Compound & Symmetry & Theory & VLT (10 nm film) [%] \\
\hline
Zn$_{8}$AuZr$_{2}$ & C2/m, monoclinic & ML-r2SCAN meta-GGA & 23 \\
GaAu$_{2}$AgSr & I$\bar{4}$m2, tetragonal & ML-r2SCAN meta-GGA & 36 \\
PtSr$_{2}$Si$_{2}$ & C2/m, monoclinic & ML-r2SCAN meta-GGA & 39 \\
Rh$_{4}$PrB$_{4}$ & I4$_{1}$/acd, tetragonal & ML-r2SCAN meta-GGA & 23 \\
Ga$_{4}$Rh$_{2}$Ba & I4/mmm, tetragonal & ML-r2SCAN meta-GGA & 31 \\
Tm$_{8}$C$_{2}$N$_{3}$ & Pc, monoclinic & ML-r2SCAN meta-GGA & 48 \\
Ni$_{2}$Lu$_{3}$Ge$_{3}$ & Cmcm, orthorhombic & ML-r2SCAN meta-GGA & 29 \\
Pt$_{5}$La$_{2}$Ge$_{3}$ & Ibam, orthorhombic & ML-r2SCAN meta-GGA & 34 \\
MoTa$_{3}$Zr$_{2}$ & R$\bar{3}$m, rhombohedral & ML-r2SCAN meta-GGA & 14 \\
Co$_{3}$Cr$_{2}$Mn$_{3}$Ge$_{7}$ & Cmcm, orthorhombic & ML-r2SCAN meta-GGA & 25 \\
Y$_{6}$Ga$_{6}$SiNi$_{3}$ & Cm, monoclinic & ML-r2SCAN meta-GGA & 26 \\
InPt$_{2}$CaGe & P4/nmm, tetragonal & ML-r2SCAN meta-GGA & 39 \\